Estimates for ideal, clean interfaces

Within ML-estimated r2SCAN+rVV10, Im-3m Li(110) on P63/mmc K3As(0001) (remark: this method failed a lab check: work of separation) is found to have an ideal work of separation of 0.5 J/m^2.